Surrogate-model predictions for real and hypothetical materials (not first-principles results)

a-(SiO2)0.859(La2O3)0.087(SrO)0.054 by an ML model of a learned potential → ρ 2.99 g cm⁻³
Sn2Zn2As3P [C2, #5], Sn-on-Zn antisite defect (Sn(Zn)), Δμ at the growth limit of lowest defect ΔH_f by ML-r2SCAN with HSE06 band edges (remark: further charges may be stable) → midgap formation energy 0.66 eV
FeKF3 [Pm-3m, #221], temp. 300 K by ML-r2SCAN+U → monoisotopic lattice thermal conductivity 2.69 W/mK
Fm-3m SrTe(100)/Fm-3m SrS(100) stack by ML-r2SCAN+rVV10 with HSE06 band edges → valence-band edge of SrTe above that of SrS 1.15 eV